Learned estimates of DFT results (not calculations):

ML-r2SCAN+rVV10 predicts that In₀.₆₄Ga₀.₂₇Zn₀.₀₉O₁.₄₅₅ glass (remark: a learned potential made the glass) has a Young modulus of 109 GPa.

ML-r²SCAN predicts that N₂Ti₂₂W₇₆ glass (remark: a learned potential made the glass; the modulus is about 15% above a fully relaxed glass's) has a Young modulus of 190 GPa.